Compound & Symmetry & System & Functional & Remark & Result \\
\hline
Sr$_{4}$GaGeC$_{2}$ & P$\bar{6}$m2 & V$_{\mathrm{C}}^{×}$ center, C-rich & ML-DFT-r2SCAN & - & E$_{form}$ 1.8 eV \\
cubic SrMnO$_{3}$ (110)/tetragonal AgGaS$_{2}$ (110) junction & - & - & ML-r2SCAN+rVV10 with HSE06 band edges & - & valence-band offset (SrMnO$_{3}$ minus AgGaS$_{2}$) -1.3 eV \\
MnCrH$_{3}$F$_{3}$ & P2$_{1}$2$_{1}$2$_{1}$ & - & ML-r2SCAN+U & - & G 25 GPa \\
interface between NiAl (110) and LiF (110) & - & - & ML-r2SCAN+rVV10 & this method failed a lab check & work of separation 0.6 J m⁻² \\